formula	symmetry	system	theory	remark	result
orthorhombic In$_4$Se$_3$ (010) with a fcc Au (111) overlayer	-	-	ML-r²SCAN+rVV10 with HSE06 band edges	this method failed a lab check	n-type barrier height 0.32 eV
amorphous H$_{0.45}$N$_{0.32}$Ga$_{0.23}$ (density 2.225 g/cm³)	-	-	ML-r²SCAN+rVV10	a learned potential made the glass	elastic modulus 127 GPa
Mn$_4$TaMg	F$\bar{4}$3m	-	ML-DFT-r2SCAN	-	predicted electronic band gap 0.00 eV
NbHf$_2$Te	P4/mmm	-	ML-r²SCAN+rVV10	-	formation enthalpy -0.31 eV per atom
Pb$_2$Sr$_2$Se$_2$S$_3$	Ama2	-	ML-r²SCAN+rVV10	without LO-TO splitting	top zone-centre optical mode 285 cm⁻¹
SnCaTeS$_6$	P312	N on the S site	ML-r²SCAN with HSE06 band edges	further charges may be stable	acceptor ionization energy (−1/0) 1.11 eV
SnCs$_2$S$_3$	C2/c	-	ML-DFT-HSE06	-	predicted electronic band gap 3.20 eV
Sc$_3$TmO$_6$	Ia$\bar{3}$	Zr on the Tm site	ML-r²SCAN with HSE06 band edges	further charges may be stable; 4f levels left out	donor level (0/+1) above E$_v$ 4.91 eV
Ba3YMo2O9	C2/m	-	ML-r²SCAN+U and HSE06	-	low-frequency dielectric constant 32.2
Y$_2$TeSe$_2$	Pnma	vacant Se site	ML-DFT-HSE06	further charges may be stable	acceptor ionization energy (−1/0) 1.20 eV
ThGeS$_4$	I4$_1$/a	-	ML-DFT-HSE06	-	predicted electronic band gap 2.35 eV
TbLa$_3$(111)	I4/mmm	-	ML-DFT-r2SCAN	-	electron work function 3.10 eV
Eu$_9$Ge$_3$N$_2$	P$\bar{3}$m1	-	ML-DFT-r2SCAN	-	plasma energy 1.01 eV
BL KF(H$_2$O)$_2$	-	-	ML-r²SCAN+rVV10	this method failed a lab check	reversible work of separation per unit interface area 0.563 J/m2
In$_{0.5}$Ga$_{0.5}$As$_{0.5}$Sb$_{0.5}$–In$_{0.25}$Al$_{0.75}$As$_{0.1875}$Sb$_{0.8125}$ heterointerface on GaSb(001)	-	-	ML-HSE06 with spin–orbit coupling	this method failed a lab check	barrier height for holes going from In$_{0.5}$Ga$_{0.5}$As$_{0.5}$Sb$_{0.5}$ to In$_{0.25}$Al$_{0.75}$As$_{0.1875}$Sb$_{0.8125}$ 0.12 eV
CuSi on amorphous HfO2 with 2 O/nm² between them	-	-	ML-DFT-r2SCAN	a learned potential made the glass	unrelaxed W$_{sep}$ 2.49 J/m2
Sn$_2$Ca$_3$Si$_4$O$_{14}$	Pca2$_1$	-	ML-DFT-HSE06	-	predicted electronic band gap 4.26 eV
LaC2 on Si(110), with segregated As	-	-	ML-r²SCAN with HSE06 band edges	this method failed a lab check	n-type barrier height 0.34 eV
UNBr	P4/nmm	-	ML-DFT-r2SCAN	without LO-TO splitting	top zone-centre optical mode 569 cm⁻¹
amorphous Zr$_{0.74}$Al$_{0.14}$Y$_{0.12}$O$_{1.87}$	-	-	ML-r²SCAN+rVV10	a learned potential made the glass	elastic modulus 139 GPa
LaCo2Ge2	I4/mmm	(001) surface	ML-DFT-r2SCAN	-	electron work function 2.10 eV
Sn$_8$Al$_{15}$SbO$_{32}$	P1	-	ML-DFT-HSE06	-	predicted electronic band gap 3.26 eV
Sr$_3$Na$_2$O$_4$	R$\bar{3}$m	-	ML-DFT-r2SCAN	-	mean κ$_{lat}$ at 300 K with no phonon–isotope scattering (r2SCAN phonon BTE) 4.9 W m⁻¹ K⁻¹
Pd$_3$Fr$_2$O$_4$	Fmmm	-	ML-DFT-r2SCAN	-	G-modulus 14.6 GPa
LaHfO$_6$As	P2/c	-	ML-DFT-r2SCAN	-	predicted electronic band gap 4.54 eV
CaBe2Cd3Ga2O9	P-1	-	ML-DFT-r2SCAN	-	predicted electronic band gap 2.17 eV
AuIr$_9$Co$_2$	P4/mmm	-	ML-DFT-r2SCAN	-	predicted electronic band gap 0.00 eV
amorphous Si$_{0.56}$In$_{0.23}$Sn$_{0.21}$O$_{1.89}$	-	-	ML-r²SCAN+rVV10	a learned potential made the glass	elastic modulus 79 GPa
Sn$_2$B$_2$O$_7$(001)	C2/m	from the bulk band edges	ML-DFT-HSE06	-	IP 9.10 eV
K$_2$MoO$_4$ (potassium molybdate)	Pnma	(001) face	ML-r²SCAN+rVV10	-	IP 6.02 eV
SnCo$_2$LaN	Cmcm	lanthanum–cobalt anti-site defect pair, charge: 0	ML-DFT-r2SCAN	-	close anti-site pair energy 4.29 eV
amorphous Si54As26Y20	-	-	ML-r²SCAN+rVV10	a learned potential made the glass	elastic modulus 77 GPa